compound; theory; remark; formation energy E_f [eV atom⁻¹]
amorphous B39Ni34Si27 oxynitride with 25% N; ML-r2SCAN+rVV10; a learned potential made the glass; -1.96
Zr₇₅Ga₁₃Nb₁₂ amorphous alloy (at.%); ML-DFT-r2SCAN; a learned potential made the glass; -0.03
a-(B₂O₃)₀.₄₆₂(Al₂O₃)₀.₂₁₈(SiO₂)₀.₃₁₉; ML-r2SCAN+rVV10; a learned potential made the glass; -2.76
a-(WO₃)₀.₇(SiO₂)₀.₂(HfO₂)₀.₁; ML-r2SCAN+rVV10; a learned potential made the glass; -2.46
a-(Ta₂O₅)₀.₄₉₆(Nb₂O₅)₀.₂₄₃(SrO)₀.₂₆₁; ML-r2SCAN+rVV10; a learned potential made the glass; -3.05
Ni₅₇Y₃₉Co₄ amorphous alloy (at.%); ML-DFT-r2SCAN; a learned potential made the glass; -0.23
amorphous Si59La31Pb10 oxide; ML-r2SCAN+rVV10; a learned potential made the glass; -3.14
amorphous Mg93P7 oxide; ML-r2SCAN+rVV10; a learned potential made the glass; -2.85
a-(HfO₂)₀.₆₃(La₂O₃)₀.₁₉₂(Ta₂O₅)₀.₁₇₈; ML-r2SCAN+rVV10; a learned potential made the glass; -3.59
a-Co₃₉Ta₁₈Si₄₃ (at.%); ML-DFT-r2SCAN; a learned potential made the glass; -0.29
amorphous Pd64Ta19H17 at 2.434 g/cm³; ML-r2SCAN+rVV10; a learned potential made the glass; -0.18
amorphous B38Si35Al27 oxide; ML-r2SCAN+rVV10; a learned potential made the glass; -2.84
amorphous In46Ga36Zn18 oxide; ML-r2SCAN+rVV10; a learned potential made the glass; -1.83
a-Ta₀.₅₃Hf₀.₂₈Zr₀.₁₉O₁.₆₇₅N₀.₃₉₃; ML-r2SCAN+rVV10; a learned potential made the glass; -2.98
amorphous Sc oxide; ML-r2SCAN+rVV10; a learned potential made the glass; -3.76
amorphous Co86Y10B4; ML-DFT-r2SCAN; a learned potential made the glass; 0.05